{"compound": "C8H10CuAsS", "space_group": "R3", "method": "ML-r2SCAN+rVV10", "cohesive energy [eV/atom]": 4.55}
{"compound": "SrCaTi2Sb4", "space_group": "R-3m", "method": "ML-r2SCAN+rVV10", "reflectance (550 nm) [%]": 35.9}
{"compound": "Ba2ZnSb2", "space_group": "Cmc21", "method": "ML-r2SCAN+rVV10 and r2SCAN", "mean longitudinal polar phonon [meV]": 16.2}
{"compound": "Li2SnTeSe2", "space_group": "Cmcm", "method": "ML-r2SCAN+rVV10", "estimated least direct gap with spin-orbit coupling [eV]": 1.42}